Estimated by a model fitted to DFT

Diffusion of the Fe_C-V_C complex in 4H-SiC (charge state 0) was studied in surrogate r²SCAN, where its migration barrier equals 4.46 eV. Sb on Hf's site next to Zn on Zr's site in HfZrO4 in Pc (an ordered alloy) was studied in ML-HSE, where its E_bind for Fermi level at the conduction band minimum (positive = bound) equals -0.1 eV. A complex of a H interstitial defect and an Al dopant on a Si site (H_i–Al_Si) in α-quartz SiO2 was studied in surrogate HSE (remark: shallow levels aren't counted), where its (1+/0) level relative to the valence band maximum equals 0.15 eV. A complex of a Ta dopant on a Hf site and a Br dopant on an O site (TaHf–BrO) in HfO2 (hafnium oxide) in Pca21, #29 was studied in ML-predicted HSE, where its E_bind for Br_O′ + Ta_Hf× ⇌ (Br_O–Ta_Hf)′ (positive = bound) equals 1.15 eV. A complex of a C dopant on a Sc site and a C dopant on an O site (CSc–CO) in cubic Sc2O3 in Ia-3, #206 was studied in ML-estimated HSE (remark: shallow levels aren't counted), where its (3+/1+) level relative to the valence band maximum equals 3.18 eV. Within ML-predicted HSE, a complex of a K interstitial defect and a Cu interstitial defect (K_i–Cu_i) in bixbyite In2O3 in Ia-3, #206 is found to have an E_bind for neutral pair from neutral constituents (positive = bound) of -0.14 eV. A complex of a Cd dopant on an Al site and a Ba dopant on an Al site (CdAl–BaAl) in AlN (aluminum nitride) was studied in ML-HSE (remark: shallow levels aren't counted), where its (0/1-) level relative to the valence band maximum equals 1.45 eV. A complex of a Fe interstitial defect and a S dopant on an O site (Fe_i–S_O) in tetragonal SrTiO3 in I4/mcm, #140 was studied in ML-estimated HSE (remark: shallow levels aren't counted), where its (4+/2+) level's depth below the conduction band minimum equals 1.9 eV. Diffusion of the Te_Ta-V_Ta complex in bcc Ta was studied in ML-predicted r²SCAN, where its migration barrier equals 1.11 eV. Within ML-HSE, a complex of a N interstitial defect and P on a lattice site (N_i–P_C) in C in Fd-3m, #227 is found to have an E_bind for neutral pair from neutral constituents (positive = bound) of 3.33 eV. A complex of a Be interstitial defect and Ga on a lattice site (Be_i–Ga_Si) in Si was studied in estimated HSE, where its E_bind for neutral pair from neutral constituents (positive = bound) equals 1.17 eV. Fe on Al's site next to Ti on Al's site in alpha-Al2O3 in R-3c was studied in surrogate HSE (remark: shallow levels aren't counted), where its (2+/1+) level relative to the valence band maximum equals 0.69 eV. Within ML-predicted r²SCAN, diffusion of interstitial Si in bulk 2H-WS2 (charge state 0) is found to have a migration barrier of 0.93 eV. Te on N's site next to interstitial Be in wurtzite GaN in P63mc was studied in ML-predicted HSE, where its E_bind for Te_N• + Be_i•• + 2 e⁻ ⇌ (Te_N–Be_i)• (positive = bound) equals -0.11 eV. A complex of a S dopant on an O site and a N dopant on an O site (SO–NO) in hexagonal La2O3 was studied in ML-HSE (remark: shallow levels aren't counted), where its (5+/3+) level relative to the valence band maximum equals 1.66 eV. Diffusion of interstitial Ca in ordered crystalline InGaZnO4 (charge state +2) was studied in ML-estimated r²SCAN, where its migration barrier equals 1.15 eV. Sr on B's site next to Sr on B's site in h-BN in P63/mmc was studied in ML-predicted HSE, where its E_bind for Fermi level in the middle of the gap (positive = bound) equals 1.05 eV. Ag on Hf's site next to C on O's site in HfSiO4 in I41/amd was studied in estimated HSE, where its E_bind for Ag_Hf′′′ + C_O′′ ⇌ (Ag_Hf–C_O)′′′′′ (positive = bound) equals -1.75 eV. Within estimated HSE, Zn on Ge's site next to interstitial K in diamond-cubic Ge in Fd-3m is found to have an E_bind for Zn_Ge′′ + K_i• ⇌ (Zn_Ge–K_i)′ (positive = bound) of 0.71 eV. A complex of an O dopant on a N site and a Li dopant on a Si site (ON–LiSi) in β-Si3N4 was studied in estimated HSE, where its E_bind for Li_Si′′ + O_N• ⇌ (Li_Si–O_N)′ (positive = bound) equals 2.72 eV. Within surrogate HSE, a complex of a Fe interstitial defect and a Ga dopant on an O site (Fe_i–Ga_O) in monoclinic ZrO2 is found to have an E_bind for Fermi level at the host's own trapped hole's level (positive = bound) of -1.86 eV. Within ML-predicted HSE, P on Ge's site next to Sn on Ge's site in α-quartz GeO2 in P3121 is found to have an E_bind for Fermi level at the conduction band minimum (positive = bound) of 1.15 eV. Within ML-estimated HSE, a complex of an I dopant on an O site and an Al dopant on a Cu site (IO–AlCu) in cuprite Cu2O is found to have an E_bind for Al_Cu•• + I_O• ⇌ (Al_Cu–I_O)••• (positive = bound) of -0.94 eV. Within ML-HSE, Ti on Be's site next to interstitial Cu in wurtzite BeO in P63mc is found to have an E_bind for Fermi level at the conduction band minimum (positive = bound) of 0.87 eV.